Machine-learning estimates for known or invented materials.

Task: estimate the ML-DFT-r2SCAN result for Sr6Co3Cu2Pd3 (Cmcm, no. 63).
Answer: Drude plasma frequency 1.87 eV

Q: What does ML-r2SCAN, from the Fermi surface give for Mg3ZrSc2Co2P4 (Amm2, no. 38)?
A: The average plasma frequency is 1.93 eV.

Task: estimate the ML-r2SCAN, from the Fermi surface result for ErThAl3SnGe4 (R-3).
Answer: average plasma frequency 3.54 eV

Task: estimate the ML-DFT-r2SCAN result for Ti8NbVIr6 (Pmmm).
Answer: Drude plasma frequency 3.30 eV

Task: estimate the ML-DFT-r2SCAN result for AlV24Zn3Pd8 (Amm2, no. 38).
Answer: Drude plasma frequency 1.72 eV

Task: estimate the ML-DFT-r2SCAN result for LuMgFe2Ge2 (P4mm, no. 99).
Answer: Drude plasma frequency 2.56 eV

Q: What does ML-DFT-r2SCAN give for Ti2Cr (Cmcm, no. 63)?
A: The r2SCAN plasma frequency is 2.70 eV.

Q: What does ML-DFT-r2SCAN give for Fe2AgAl3 (P4/mmm, no. 123)?
A: The Drude plasma frequency is 3.50 eV.

Task: estimate the ML-DFT-r2SCAN result for Ti3SnO (Cmcm, no. 63).
Answer: Drude plasma frequency 2.88 eV

Task: estimate the ML-r2SCAN+rVV10, from the Fermi surface result for LaTlSn (I41/amd, no. 141).
Answer: average plasma frequency 3.00 eV

Task: estimate the ML-DFT-r2SCAN result for Tc2Pt4Al3 (Cmce).
Answer: Drude plasma frequency 2.84 eV

Q: What does ML-DFT-r2SCAN give for Ta13MnNi5Mo3 (Pmna, no. 53)?
A: The r2SCAN plasma frequency is 2.40 eV.

Q: What does ML-DFT-r2SCAN give for TiIr4Pt3 (I4/mmm)?
A: The Drude plasma frequency is 4.84 eV.

Task: estimate the ML-DFT-r2SCAN result for NiRhGa2 (P4/mmm).
Answer: Drude plasma frequency 5.72 eV

Task: estimate the ML-r2SCAN, from the Fermi surface result for ZrAl5Ga3GeW (C2).
Answer: average plasma frequency 3.75 eV

Q: What does ML-DFT-r2SCAN give for La2Pt4Zn3Ge (P4/mmm, no. 123)?
A: The Drude plasma frequency is 4.10 eV.

Task: estimate the ML-DFT-r2SCAN result for Ca3PdAu2Sn3 (P-62m, no. 189).
Answer: Drude plasma frequency 3.95 eV

Task: estimate the ML-DFT-r2SCAN result for Y2Hf4Al6CoSi4Rh (Cm, no. 8).
Answer: Drude plasma frequency 2.37 eV

Q: What does ML-DFT-r2SCAN give for Hf9Sc2TaC12 (R-3m, no. 166)?
A: The Drude plasma frequency is 3.96 eV.

Task: estimate the ML-DFT-r2SCAN result for Mg8Ni2Al (C2/m, no. 12).
Answer: Drude plasma frequency 5.00 eV

Task: estimate the ML-r2SCAN+U result for CaCu2Fe2O7 (I4/mmm, no. 139).
Answer: Drude plasma frequency 1.92 eV

Q: What does ML-DFT-r2SCAN give for BaCa2CeNi (P4/mmm, no. 123)?
A: The Drude plasma frequency is 2.16 eV.

Task: estimate the ML-DFT-r2SCAN result for BaLaMg2MnZnGe4 (P4/mmm, no. 123).
Answer: Drude plasma frequency 2.37 eV

Task: estimate the ML-r2SCAN+rVV10 result for BaAg2SnAs (I4mm, no. 107).
Answer: Drude plasma frequency 3.92 eV

Q: What does ML-DFT-r2SCAN give for Ca8Pt2Au (Cm)?
A: The Drude plasma frequency is 2.40 eV.

Task: estimate the ML-DFT-r2SCAN result for AlGaRh2O8 (I41md, no. 109).
Answer: Drude plasma frequency 0.81 eV

Q: What does ML-DFT-r2SCAN give for Ag2PtMoTe6 (I-4, no. 82)?
A: The Drude plasma frequency is 1.25 eV.

Task: estimate the ML-DFT-r2SCAN result for Er2Au3Ni (R-3m, no. 166).
Answer: Drude plasma frequency 4.35 eV

Task: estimate the ML-DFT-r2SCAN result for Sr8Mg2Ge9Ir6W3 (Fm-3m, no. 225).
Answer: Drude plasma frequency 1.71 eV

Task: estimate the ML-DFT-r2SCAN result for Ag2Ge2Y (C2/c).
Answer: Drude plasma frequency 3.52 eV

Q: What does ML-DFT-r2SCAN give for Ba6PdAg2 (P3m1)?
A: The Drude plasma frequency is 1.73 eV.

Q: What does ML-DFT-r2SCAN give for FeRhAl2 (Pmmn, no. 59)?
A: The Drude plasma frequency is 2.98 eV.